compound	space group	method	result
sodium triborate	P212121	ML-r2SCAN meta-GGA	r2SCAN high-frequency relative permittivity 2.38
Fe6Ga9In5N20	P1	ML-HSE06 hybrid DFT	high-frequency dielectric constant ε_∞ 6.82
Cs2SbF8	C2/m	ML-r2SCAN0	high-frequency dielectric constant ε_∞ 1.90
CaSm2SnO6	R3	ML-r2SCAN meta-GGA	high-frequency dielectric constant ε_∞ 3.91
K4Sb4TeMo3O24	I4/mmm	ML-r2SCAN meta-GGA	high-frequency dielectric constant ε_∞ 3.96
NbZrNa3Si3O12	Cc	ML-HSE06 hybrid DFT	high-frequency dielectric constant ε_∞ 2.97
NpNaTeSe	R3m	ML-HSE06 hybrid DFT	high-frequency dielectric constant ε_∞ 6.58
AgLaBa4As2S11	P21/c	ML-r2SCAN meta-GGA	r2SCAN high-frequency relative permittivity 5.42
Li5SbO5	C2/m	ML-HSE06 hybrid DFT	high-frequency dielectric constant ε_∞ 3.04
Mo2HoDyBr2O8	P-1	ML-HSE06 hybrid DFT	high-frequency dielectric constant ε_∞ 3.55
SiB2O5	P21	ML-HSE06 hybrid DFT	high-frequency dielectric constant ε_∞ 2.25
magnesium indium telluride	I-4	ML-r2SCAN meta-GGA	high-frequency dielectric constant ε_∞ 7.41